- Ga4SiO8 (C2/m), Mg on Ga's site: ML-DD-RSH-CAM (remark: further charges may be stable) (0/-) level relative to the valence band maximum 2.11 eV
- Al2Mn3 (P-1): ML-r²SCAN bare plasma frequency ω$_{pl}$ 2.26 eV
- (310) spinel MnSc$_2$Se$_4$ surface: ML-RPBE DFT-RPBE adsorption energy E$_{ads}$ of C 4.25 eV
- amorphous 59Al$_2$O$_3$·41Sc$_2$O$_3$: ML-r²SCAN (remark: a learned potential made the glass) ΔE$_f$ -3.33 eV atom⁻¹
- BeIn$_2$Al$_6$SiN$_{10}$ (P1): ML-HSE estimated energy band gap 4.29 eV
- CuSe$_2$ on top of β-Ga$_2$O$_3$(010): ML-r²SCAN with HSE06 band edges (remark: this method failed a lab check) electron Schottky barrier 1.25 eV
- amorphous Zn59Si31W10 oxide: ML-r²SCAN+rVV10 (remark: a learned potential made the glass) energy of formation -2.20 eV atom⁻¹
- CaY$_2$F$_8$ (I222): ML-HSE estimated energy band gap 9.57 eV
- MgBeSn2P4 (I-4), (102) surface, from the bulk band edges: ML-HSE ionization energy 5.66 eV
- Ba$_2$Pd$_4$Y$_3$Sb (Amm2): ML-r²SCAN formation energy per atom -0.84 eV atom⁻¹
- Ti6V5Zn2C8 (C2/m), (100) surface: ML-RPBE DFT-RPBE adsorption energy E$_{ads}$ of N -2.09 eV
- a-HfO$_2$–Ga$_3$Ti interface, interfacial oxygen 7 nm⁻²: ML-r²SCAN (remark: a learned potential made the glass; this method failed a lab check) Φ$_m$,eff 4.29 eV
- amorphous Ge$_{33}$As$_{45}$Sb$_9$P$_{13}$: ML-r²SCAN+rVV10 (remark: a learned potential made the glass) E 45.1 GPa
- Cu$_3$Au(111)–SrSnO$_3$(001) interface: ML-r²SCAN+rVV10 (remark: this method failed a lab check) work of separation 1.36 J/m2
- BaNi$_2$O$_3$ (Iba2): ML-r²SCAN hole effective mass 1.59 m_0
- C$_{10}$H$_8$N$_2$O$_2$ (C2/c): ML-r²SCAN total (electronic + ionic) dielectric constant 4.22
- a-Al$_2$O$_3$–crystalline ReTa interface, interfacial oxygen 2 nm⁻²: ML-r²SCAN (remark: a learned potential made the glass; this method failed a lab check) Φ$_m$,eff 4.23 eV
- (112) HfV$_6$Rh surface (P4/nmm): ML-r²SCAN E$_{vac}$ − E$_F$ 4.31 eV
- KLu(CO$_3$)$_2$ (C2/c): ML-r²SCAN hole effective mass 3.7 m_0
- In(101)–ZrSi(111) interface: ML-r²SCAN+rVV10 (remark: this method failed a lab check) work of separation 1.68 J/m2
- (10$\bar{1}$1) Ti$_4$Co$_2$O surface (P312): ML-r²SCAN E$_{surf}$ 2.16 J/m2
- Fm-3m ScAs(100) on Fm-3m Li2Se(110): ML-r²SCAN+rVV10 (remark: this method failed a lab check) work of separation 0.57 J/m2
- zinc-blende manganese telluride: ML-r²SCAN, quasi-harmonic to first order α$_V$/3 at 300 K (r2SCAN) 3.5 10⁻⁶/K
- PbGe$_2$I$_6$ (R$\bar{3}$), substitutional Se on the I site (SeI): an ML model of the study of a defect (r²SCAN+rVV10, against HSE06's band edges) (remark: further charges may be stable) E$_{form}$ (mid-gap Fermi level, growth conditions favoring the defect) 0.18 eV